{"compound": "non-crystalline Se₀.₆₂Ge₀.₃₅Sb₀.₀₃", "method": "ML-HSE06", "remark": "a learned potential made the glass", "predicted gap without tail states [eV]": 2.08}